# Neural-network predictions for real and hypothetical materials

| crystal | symmetry | functional | bulk modulus [GPa] |
|---|---|---|---|
| Cd7ScTh7Te10 | Cm, No. 8 | ML-r2SCAN | 55 |